Machine-learning estimates for possibly hypothetical materials.

junction between Y₀.₅Bi₀.₅ScO₃ and KTaO₃ grown on SrZr₀.₇₅Sn₀.₂₅O₃(001)
functional: an ML model of a dielectric-dependent hybrid + SOC
remark: this method failed a lab check
barrier height for holes going from the first layer to the second layer: 0.56 eV

Rb₄TeO₅ (space group I4)
functional: ML-DFT (r2SCAN)
effective mass of electrons: 0.54 m₀

(201̄) Nb₅Se₂O₂ surface (space group C2/m)
functional: ML-DFT (r2SCAN)
vacuum work function: 3.66 eV

Ti₂AlN–AlGaAs₂(001) interface
functional: ML-DFT (r2SCAN)
energy per unit interface area: -0.11 J/m²

ScNiBi(110) (F4̄3m)/MgF₂(101) (P4₂/mnm) heterojunction
functional: ML-r2SCAN+rVV10 with HSE06 band edges
barrier height for holes going from the film to the substrate: 6.90 eV

aluminum thallium manganese bromide (AlTlMnBr₆) (space group P312)
functional: ML-hybrid DFT (HSE06)
estimated Eg: 3.94 eV

CuInO2 (space group R-3m), Mg on Cu's site
functional: ML-hybrid DFT (HSE06)
remark: further charges may be stable
(0/+1) donor level above the valence band: 1.63 eV

CrAu₄ intermetallic (space group I4/m)
functional: ML-r2SCAN+rVV10
K0: 156 GPa

Si₃Ni₃Ir (space group R3)
functional: ML-DFT (r2SCAN)
ΔEf: -0.48 eV/atom

Ca₃SrSc₂Ta₂O₁₂ (space group P1̄)
functional: ML-DFT (r2SCAN)
estimated Eg: 4.16 eV

C2H2N8O3Pb (space group C2/c)
functional: ML-r2SCAN+rVV10
estimated Eg: 3.31 eV

Ge2Te3 (space group P-31c)
functional: ML-hybrid DFT (HSE06)
ΔEf: -0.06 eV/atom